## As8BaSi3Sr3Te [I-42d]
ML-r²SCANh results
electronic permittivity: 9

## Y4Ni3Rh [C2/m]
ML-DFT (r2SCAN) results
shear modulus: 27 GPa